At the ML-RPBE level, ZnSnSi4O10 (101) (P4/ncc) shows an adsorption energy of CO calculated with the RPBE functional of -0.47 eV.
At the ML-r2SCAN level, ZnTe (0001) (P3m1) shows a *COOH adsorption energy ΔE from r2SCAN of 0.43 eV.
According to ML-RPBE, Sb2Ga4O9 (110) (Pbam) has an Ead of H using RPBE of 0.75 eV.
At the ML-RPBE level, the (11-20) surface of Au3W2 (R-3m) shows an Ead of N using RPBE of -0.69 eV.